Machine-learning estimates, not calculations

When the Ge_C-Te_C complex in diamond (C) is calculated with ML-HSE06, the energy gain upon Ge_C(0) + Te_C(+2) → Ge_C–Te_C(+2) is -1.61 eV.
When a complex of substitutional O on the As sublattice and a Co interstitial in zinc-blende AlAs is calculated with ML-predicted HSE06, the pair binding energy (O_As(-1) + Co_i(+1) → O_As–Co_i(0)) is 1.22 eV.
We ran estimated HSE06 on the 1NN complex of one Li atom in an interstitial position with S at a site normally held by O in bixbyite Y2O3 and found that its binding energy of the complex formed via S_O(+4) + Li_i(+1) → S_O–Li_i(+5) is -0.84 eV.
We ran surrogate HSE06 on antimony replacing a silicon atom beside potassium at a silicon site in zinc-blende SiGe (an ordered alloy) and found that its defect-pair binding energy for K_Si(-1) + Sb_Si(+1) → K_Si–Sb_Si(0) is 0.39 eV.
When lutetium on the hafnium site paired with oxygen in place of one hafnium atom in monoclinic HfO2 is calculated with ML-estimated HSE06, the stabilization energy of the pair in Lu_Hf(-1) + O_Hf(+1) → Lu_Hf–O_Hf(0) is 0.71 eV.
When interstitial H with one P atom in place of a host O atom as its nearest neighbour in α-Al2O3 (space group R-3c) is calculated with surrogate HSE06, the binding energy, neutral complex from neutral partners is 4.78 eV.
We ran estimated HSE06 on a vacancy on the Si sublattice adjacent to a single Ca atom replacing Si in α-quartz SiO2 (space group P3221) and found that its binding energy in the neutral charge state is 4.19 eV.
We ran ML-HSE06 on a complex of Zn at a site normally held by C and Ti substituting for C at nearest-neighbour separation in 4H-SiC (space group P63mc) and found that its binding energy when E_F lies at the valence band's top is 0.55 eV.
We ran ML-HSE06 on Ti on In's site next to interstitial In in c-In2O3 and found that its fixed-charge binding energy for Ti_In(+1) + In_i(+3) → Ti_In–In_i(+4) is -0.62 eV.
We ran ML-predicted HSE06 on a single H interstitial directly beside La at a site normally held by Ti in anatase TiO2 (space group I41/amd) and found that its association energy for La_Ti(0) + H_i(+1) → La_Ti–H_i(+1) is 0.02 eV.
We ran ML-HSE06 on O on Ge's site next to Sn on Ge's site in diamond-cubic Ge (space group Fd-3m) and found that its pair binding energy for a Fermi level at the conduction band's bottom is 0.59 eV.
We ran surrogate HSE06 on the Ga_P-V_P complex in zinc-blende InP (space group F-43m) and found that its binding energy of the complex formed via Ga_P(-2) + v_P(+1) → Ga_P–v_P(-1) is 0.93 eV.
When Na substituting for Sn and one Zn atom in place of a host Sn atom on neighbouring sites in rutile SnO2 is calculated with ML-predicted HSE06, the fixed-charge binding energy (q = +1) is 1.75 eV.
We ran ML-estimated HSE06 on Li on the Zn sublattice adjacent to a single Cu interstitial in wurtzite ZnO and found that its equilibrium binding energy at the valence band's top is 1.66 eV.
We ran estimated HSE06 on a Ca atom occupying a W site paired with La at a W site in bulk 2H-WSe2 and found that its binding energy of the pair in charge state -3 is -0.08 eV.
When K substituting for Zr paired with La at a Zr site in HfZrO4 (space group Pc) (an ordered alloy) is calculated with estimated HSE06, the energy released by the reaction K_Zr(-1) + La_Zr(-1) → K_Zr–La_Zr(-2) is 0.08 eV.